Properties predicted by machine learning for materials that may not exist (not calculations):

When Ca4As2O(001) on Nd2O3(01-11), lattice match 2 is calculated with ML-r2SCAN+rVV10 (remark: this method failed a lab check), the W_sep is 0.96 J/m2.
When I41/amd HfSiO4(110) on Cmc21 Sr2Nb2O7(010) is calculated with ML-r2SCAN+rVV10 (remark: this method failed a lab check), the W_sep is 0.81 J/m2.
We ran ML-r2SCAN+rVV10 on ScAl3C3(0001) on ScRh3(111) (remark: this method failed a lab check) and found that its W_sep is 2.89 J/m2.
When CdCl2(0001) on SrBi2Ta2O9(100) is calculated with ML-r2SCAN+rVV10 (remark: this method failed a lab check), the W_sep is 0.25 J/m2.
When Imma BaAg2(011) on I4/mmm TaNi2(112), fit 3 is calculated with ML-r2SCAN+rVV10 (remark: this method failed a lab check), the W_sep is 2.33 J/m2.
We ran ML-r2SCAN+rVV10 on LaH2(110) on CaWO4(001) (remark: this method failed a lab check) and found that its W_sep is 0.93 J/m2.
When ZrTe3(001) on Al5C3N(0001) is calculated with ML-r2SCAN+rVV10 (remark: this method failed a lab check), the W_sep is 0.46 J/m2.
We ran ML-r2SCAN+rVV10 on Im-3m Li(100) on P4/nmm ZrS(001) (remark: this method failed a lab check) and found that its W_sep is 0.91 J/m2.
When Fm-3m Pt(100) on P42/mnm SnO2(110) is calculated with ML-r2SCAN+rVV10 (remark: this method failed a lab check), the W_sep is 1.72 J/m2.
We ran ML-r2SCAN+rVV10 on Ir2P(110) on TaGe2(0001) (remark: this method failed a lab check) and found that its W_sep is 3.94 J/m2.
We ran ML-r2SCAN+rVV10 on cubic HfO2(110) on Cu3NbSe4(110) (remark: this method failed a lab check) and found that its W_sep is 0.97 J/m2.
We ran ML-r2SCAN+rVV10 on V8N(110) on MgO(100) (remark: this method failed a lab check) and found that its W_sep is 1.42 J/m2.
We ran ML-r2SCAN+rVV10 on I4/mmm In(101) on P63/mmc Ru(0001) (remark: this method failed a lab check) and found that its W_sep is 2.97 J/m2.
When Ima2 Ba2In2O5(100) on I4mm BaSrTi2O6(110) [perovskite (100)] is calculated with ML-r2SCAN+rVV10 (remark: this method failed a lab check), the W_sep is 2.03 J/m2.
We ran ML-r2SCAN+rVV10 on BaO(100) on GeSb2Te4(0001) (remark: this method failed a lab check) and found that its W_sep is 0.34 J/m2.
When MgO(100) on Rb2P3(111) is calculated with ML-r2SCAN+rVV10 (remark: this method failed a lab check), the W_sep is 0.29 J/m2.
We ran ML-r2SCAN+rVV10 on Au(100) on LaPd3(100), lattice match 2 (remark: this method failed a lab check) and found that its W_sep is 3.15 J/m2.
When ε-GaSe(0001) on hexagonal Si3N4(0001), lattice match 2 is calculated with ML-r2SCAN+rVV10 (remark: this method failed a lab check), the W_sep is 0.48 J/m2.
When ZrMo2(100) on Y3TaO7(010) is calculated with ML-r2SCAN+rVV10 (remark: this method failed a lab check), the W_sep is 2.08 J/m2.
We ran ML-r2SCAN+rVV10 on Nb5Se4(100) on SrZn2As2(10-11) (remark: this method failed a lab check) and found that its W_sep is 0.39 J/m2.
We ran ML-r2SCAN+rVV10 on ZnSiN2(010) on Y2SiO5(10-1) (remark: this method failed a lab check) and found that its W_sep is 1.65 J/m2.
We ran ML-r2SCAN+rVV10 on ZnTe(110) on CuGaSe2(101), lattice match 2 (remark: this method failed a lab check) and found that its W_sep is 0.41 J/m2.
When Sn(110) on Pd3Sn(110) is calculated with ML-r2SCAN+rVV10 (remark: this method failed a lab check), the W_sep is 3.04 J/m2.
We ran ML-r2SCAN+rVV10 on Li(110) on hexagonal GaN(0001)A (remark: this method failed a lab check) and found that its W_sep is 2.50 J/m2.
We ran ML-r2SCAN+rVV10 on CaHCl(001) on Si(111), lattice match 2 (remark: this method failed a lab check) and found that its W_sep is 0.43 J/m2.
When ZrSiS(001) on AlN(11-20), lattice match 2 is calculated with ML-r2SCAN+rVV10 (remark: this method failed a lab check), the W_sep is 0.62 J/m2.
When HfN(100) on Sc2Te3(001) is calculated with ML-r2SCAN+rVV10 (remark: this method failed a lab check), the W_sep is 1.21 J/m2.
When Na(110) on LaMg3(110) is calculated with ML-r2SCAN+rVV10 (remark: this method failed a lab check), the W_sep is 0.88 J/m2.
When La2Zr2O7(110) on AgGaSe2(101) is calculated with ML-r2SCAN+rVV10 (remark: this method failed a lab check), the W_sep is 0.67 J/m2.
When ScAl3(111) on TiGe2(111), lattice match 2 is calculated with ML-r2SCAN+rVV10 (remark: this method failed a lab check), the W_sep is 1.92 J/m2.
When Li(100) on cubic CdS(110) is calculated with ML-r2SCAN+rVV10 (remark: this method failed a lab check), the W_sep is 1.62 J/m2.
When SrSiO3(11-1) on PrMg2(100) is calculated with ML-r2SCAN+rVV10 (remark: this method failed a lab check), the W_sep is 1.05 J/m2.